SiGe (Ge content 50%)/SiGe (Ge content 78.125%) heterostructure, pseudomorphic on Ge(110) by ML-HSE06 + SOC (remark: this method failed a lab check) → hole barrier from the first layer into the second -0.17 eV
Pd-doped Al at 400 K by ML-r²SCAN → free energy of segregation to grain boundaries -0.40 eV
GaHf2SbO8 (space group Immm) by ML-r²SCAN → mean lattice thermal conductivity with one isotope of each element at 300 K by the Boltzmann equation in r2SCAN 14.7 W/(m K)
C18H36Ba2O18S6 (space group P-1) by ML-r2SCAN+rVV10 → formation energy -0.71 eV per atom
amorphous Ge37As45Te18 by ML-r2SCAN with HSE06's shift (remark: a learned potential made the glass; this method failed a lab check) → predicted Tauc gap 0.44 eV
Os(0001)/wurtzite-structured AlN(11−20) interface by ML-r2SCAN+rVV10 (remark: this method failed a lab check) → work of separation 2.43 J/m²
a-Al2O3/HfLu interface by ML-r²SCAN (remark: a learned potential made the glass) → unrelaxed work of separation 4.00 J/m²
Co2Si in contact with AlGaSb2(110) by ML-r²SCAN → interface energy 1.26 J/m²
Ba2Y3Mg3In12Pd3 (space group Cc) by ML-r²SCAN → predicted band gap 0.00 eV
Ru(0001)/thortveitite-structured Y2Si2O7(110) interface by ML-r2SCAN+rVV10 with HSE06 band edges → electron barrier 2.51 eV
Ti (space group P6/mmm), dilute Hf solute by ML-r²SCAN → heat of solution from its element 0.16 eV
In0.25Al0.1875Ga0.5625As/GaAsP (P content 37.5%) heterostructure, pseudomorphic on GaAs(001) by ML-HSE06 + SOC (remark: this method failed a lab check) → hole barrier from the first layer into the second 0.10 eV
Cs5N2I4 (space group P2/m) by ML-r2SCAN+rVV10 → mean electron effective mass 3.7 electron masses
Zn2SnSe4 (space group I-4), Al on Sn's site by ML-HSE (remark: further charges may be stable) → transition level above valence band (0/-1) 0.14 eV
C3H11ClNSP (space group P-1) by ML-r2SCAN+rVV10 → bulk modulus 11.5 GPa
Cr (space group Im-3m), isolated Cu impurity by ML-r²SCAN → heat of solution from its element 0.90 eV
SrZnGa (space group C2/m) by ML-r²SCAN → formation energy -0.41 eV per atom
Mg2Zr2Ti (110) surface (space group I4/mmm) by ML-RPBE → adsorption energy of N by RPBE -2.47 eV
CaFePt6 (space group P4/mmm) by ML-r²SCAN → bulk modulus 194 GPa
monolayer MoSi2N4 on Mo(100) by ML-r2SCAN+rVV10 → unrelaxed work of separation 1.06 J/m²
Rb3PdH5 (space group P4/mbm), copper interstitial defect (Cu_i) by ML-r2SCAN with HSE06 band edges (remark: further charges may be stable) → transition level above valence band (+1/0) 2.93 eV
LaScMnGe2 (space group I-4m2) by ML-r²SCAN → predicted band gap 0.00 eV
CoNi4O8 (space group R-3m) by ML-r2SCAN+U → hole mass 2.44 m_e
ZnMnAlS4 (space group Imma) by ML-HSE → predicted band gap 0.00 eV